# Neural-network predictions (not simulated directly)

Task: estimate the ML-r²SCAN result for Ba2CeIrO6 [Fm-3m].
Answer: B_0 157 GPa